Neural-network predictions for real and hypothetical materials (not first-principles results):

* Be2GeCN4 [I-4, #82]: ML-DFT (r2SCAN) bulk modulus 226 GPa
* InSm2ThC [P4/mmm, #123]: ML-DFT (r2SCAN) bulk modulus 80 GPa
* C14H7N4O12Rb [P-1, #2]: ML-r²SCAN+rVV10 bulk modulus 16 GPa
* AlScAs2 [P3m1, #156]: ML-DFT (r2SCAN) bulk modulus 76 GPa
* In2Al31N33 [R32, #155]: ML-DFT (r2SCAN) bulk modulus 207 GPa
* AlIr2Pd3 [Cmmm, #65]: ML-DFT (r2SCAN) bulk modulus 236 GPa
* Ga2CuSc2O7 [Pnnm, #58]: ML-DFT (r2SCAN) bulk modulus 157 GPa
* NiLu2O5 [Cmcm, #63]: ML-r²SCAN+U bulk modulus 148 GPa
* CaAgScTe3 [C2/m]: ML-r²SCAN+rVV10 bulk modulus 47 GPa
* LuLiTeS [P3m1, #156]: ML-r²SCAN+rVV10 bulk modulus 44 GPa
* Al21S8 [I4/m, #87]: ML-DFT (r2SCAN) bulk modulus 68 GPa
* Pd2Au8In [C2/m]: ML-DFT (r2SCAN) bulk modulus 151 GPa
* Hf9Mg21In8 [P2/c]: ML-r²SCAN+rVV10 bulk modulus 65 GPa
* Ba6InGa2 [Immm]: ML-DFT (r2SCAN) bulk modulus 16 GPa
* ZnMnCu4Ge2O8 [P2/c, #13]: ML-DFT (r2SCAN) bulk modulus 139 GPa
* CoPdSi [F-43m]: ML-DFT (PBEsol) bulk modulus 206 GPa
* Co3Ga2Ge15Se24 [P3, #143]: ML-DFT (r2SCAN) bulk modulus 24 GPa
* K2Nb2Sn15O23 [P21]: ML-r²SCAN+rVV10 bulk modulus 34 GPa
* K2SiSe3 [P-1]: ML-r²SCAN+rVV10 bulk modulus 18 GPa
* platinum monogermanide [P4/mmm, #123]: ML-DFT (r2SCAN) bulk modulus 158 GPa
* NaLaSn2P4S12 [P1, #1]: ML-DFT (r2SCAN) bulk modulus 23 GPa
* Li3Ga2Be13 [P-6m2]: ML-DFT (r2SCAN) bulk modulus 92 GPa
* CuZn3Li4Sr2N4 [P2/m, #10]: ML-DFT (r2SCAN) bulk modulus 74 GPa
* Mn2GeAl9 [P4/mmm, #123]: ML-DFT (r2SCAN) bulk modulus 92 GPa
* Hg4OS3 [Pmn21]: ML-DFT (r2SCAN) bulk modulus 59 GPa
* RhNiTbAs2 [P4/nmm, #129]: ML-DFT (r2SCAN) bulk modulus 145 GPa
* ScO4Nb3 [P4/mmm, #123]: ML-DFT (r2SCAN) bulk modulus 228 GPa
* CuPd3Y2Ge4 [P-4m2, #115]: ML-DFT (r2SCAN) bulk modulus 122 GPa
* GaB3C3 [Pnma, #62]: ML-DFT (r2SCAN) bulk modulus 124 GPa
* CaAg2Sn3 [P21/m]: ML-DFT (r2SCAN) bulk modulus 56 GPa
* Au3Sr2P [Pmm2, #25]: ML-DFT (r2SCAN) bulk modulus 63 GPa
* Bi7Zr4Na4SbO28 [P-1, #2]: ML-DFT (r2SCAN) bulk modulus 104 GPa